At the ML-r2SCAN with HSE06 band edges level, O replacing N in BeSiN2 (Pna2_1) (at the defect's most favorable μ limit) (remark: further charges may be stable) shows a midgap formation energy of 0.89 eV.
According to ML-DFT-HSE06, Sr2SnO4 (I4/mmm) has an optical dielectric constant of 3.51.